Fe3Ca on amorphous ZrO2 with 4.5 O/nm² between them / ML-r2SCAN (remark: a learned potential made the glass; this method failed a lab check) / effective work function: 3.61 eV
crystalline RhRe–a-HfO₂ interface, interfacial oxygen 2 nm⁻² / ML-r2SCAN (remark: a learned potential made the glass; this method failed a lab check) / effective work function: 4.73 eV
crystalline MoRe on amorphous HfO2 with 2 O/nm² between them / ML-r2SCAN (remark: a learned potential made the glass; this method failed a lab check) / effective work function: 4.38 eV
Pd₃Ru–a-Al₂O₃ interface / ML-r2SCAN (remark: a learned potential made the glass; this method failed a lab check) / effective work function: 4.89 eV
LuCr on amorphous HfO2 / ML-r2SCAN (remark: a learned potential made the glass; this method failed a lab check) / effective work function: 3.33 eV
Zn₃Mn–a-SiO₂ interface / ML-r2SCAN (remark: a learned potential made the glass; this method failed a lab check) / effective work function: 3.98 eV
RuOs on amorphous ZrO2 / ML-r2SCAN (remark: a learned potential made the glass; this method failed a lab check) / effective work function: 4.50 eV
largely disordered Pb₃Ru–a-ZrO₂ interface / ML-r2SCAN (remark: a learned potential made the glass; this method failed a lab check) / effective work function: 4.11 eV
Mg₃Ti–a-Al₂O₃ interface / ML-r2SCAN (remark: a learned potential made the glass; this method failed a lab check) / effective work function: 3.39 eV
Pd₃Ga–a-Al₂O₃ interface / ML-r2SCAN (remark: a learned potential made the glass; this method failed a lab check) / effective work function: 4.70 eV
AlPb–a-ZrO₂ interface, interfacial oxygen 7 nm⁻² / ML-r2SCAN (remark: a learned potential made the glass; this method failed a lab check) / effective work function: 3.94 eV
crystalline Zr₃WN₄–a-Al₂O₃ interface / ML-r2SCAN (remark: a learned potential made the glass; this method failed a lab check) / effective work function: 4.51 eV
Al₃Cu–a-ZrO₂ interface, interfacial oxygen 7 nm⁻² / ML-r2SCAN (remark: a learned potential made the glass; this method failed a lab check) / effective work function: 3.55 eV
Ir₃Zn–a-ZrO₂ interface / ML-r2SCAN (remark: a learned potential made the glass; this method failed a lab check) / effective work function: 4.53 eV
Au₃Ca–a-HfSiO₄ interface / ML-r2SCAN (remark: a learned potential made the glass; this method failed a lab check) / effective work function: 3.89 eV
crystalline TiZrC₂–a-HfO₂ interface / ML-r2SCAN (remark: a learned potential made the glass; this method failed a lab check) / effective work function: 4.69 eV
MgZn–a-Al₂O₃ interface / ML-r2SCAN (remark: a learned potential made the glass; this method failed a lab check) / effective work function: 3.41 eV
crystalline MoTiC₂–a-ZrO₂ interface / ML-r2SCAN (remark: a learned potential made the glass; this method failed a lab check) / effective work function: 4.19 eV
IrMo–a-SiO₂ interface / ML-r2SCAN (remark: a learned potential made the glass; this method failed a lab check) / effective work function: 4.33 eV
crystalline In₃VN₄–a-Al₂O₃ interface, interfacial oxygen 7 nm⁻² / ML-r2SCAN (remark: a learned potential made the glass; this method failed a lab check) / effective work function: 5.48 eV
Mo₃Pb–a-Al₂O₃ interface / ML-r2SCAN (remark: a learned potential made the glass; this method failed a lab check) / effective work function: 4.25 eV
crystalline IrRu on amorphous HfO2 / ML-r2SCAN (remark: a learned potential made the glass; this method failed a lab check) / effective work function: 4.79 eV
Ni3Zn on amorphous HfO2 / ML-r2SCAN (remark: a learned potential made the glass; this method failed a lab check) / effective work function: 4.13 eV
CoV–a-SiO₂ interface / ML-r2SCAN (remark: a learned potential made the glass; this method failed a lab check) / effective work function: 4.04 eV
crystalline TaNbC2 on amorphous HfSiO4 / ML-r2SCAN (remark: a learned potential made the glass; this method failed a lab check) / effective work function: 4.32 eV
Os3Sn on amorphous Al2O3 / ML-r2SCAN (remark: a learned potential made the glass; this method failed a lab check) / effective work function: 4.52 eV
Zr₃Cd–a-HfSiO₄ interface / ML-r2SCAN (remark: a learned potential made the glass; this method failed a lab check) / effective work function: 3.89 eV
crystalline TiZrN₂–a-Al₂O₃ interface, interfacial oxygen 2 nm⁻² / ML-r2SCAN (remark: a learned potential made the glass; this method failed a lab check) / effective work function: 4.28 eV
Hf₃Au–a-ZrO₂ interface / ML-r2SCAN (remark: a learned potential made the glass; this method failed a lab check) / effective work function: 3.71 eV
crystalline TaRuC₂–a-Al₂O₃ interface / ML-r2SCAN (remark: a learned potential made the glass; this method failed a lab check) / effective work function: 4.17 eV
Mg₃Ti–a-HfSiO₄ interface / ML-r2SCAN (remark: a learned potential made the glass; this method failed a lab check) / effective work function: 3.68 eV
Nb₃Ni–a-HfSiO₄ interface / ML-r2SCAN (remark: a learned potential made the glass; this method failed a lab check) / effective work function: 4.12 eV